ML estimates for known or invented materials (not calculations):

We ran ML-HSE06 on cubic K₂Pd [Fm3̄m, cubic] and found that its estimated bandgap is 1.4 eV.
When orthorhombic Y(H₂)(SeH) [Pmc2₁, orthorhombic] is calculated with ML-HSE06, the estimated bandgap is 1.9 eV.
We ran ML-HSE06 on Na16Se7 [I-43m] and found that its estimated bandgap is 1.6 eV.
When tetragonal Cu₁₆Be₇SnGe₈Te₃₂ [P4̄, tetragonal] is calculated with ML-HSEsol, the estimated bandgap is 0.5 eV.
We ran ML-HSE06 on rhombohedral LiMoAsS [R3m, rhombohedral] and found that its estimated bandgap is 1.2 eV.
When cubic Cd₂PdTiO₆ [Fm3̄m, cubic] is calculated with ML-HSE06, the estimated bandgap is 2.6 eV.
When orthorhombic Cs₃PaSe₄ [Cmmm, orthorhombic] is calculated with ML-HSE06, the estimated bandgap is 2.0 eV.
We ran ML-HSE06 on trigonal Ba₂BeH₆ [P3̄m1, trigonal] and found that its estimated bandgap is 3.8 eV.
When monoclinic C₇H₃BaAsO₄ [C2/c, monoclinic] is calculated with ML-HSE06, the estimated bandgap is 4.5 eV.
When orthorhombic Mn₅SiO₁₂ [Cmmm, orthorhombic] is calculated with ML-HSE06, the estimated bandgap is 1.8 eV.
We ran ML-HSE06 on tetragonal Zr₂NbS₄ [I4/mmm, tetragonal] and found that its estimated bandgap is 0.0 eV.
We ran ML-DD-RSH-CAM with r2SCAN's spin-orbit coupling on orthorhombic HgZn₂Ge₃As₆ [Pna2₁, orthorhombic] and found that its estimated bandgap is 0.7 eV.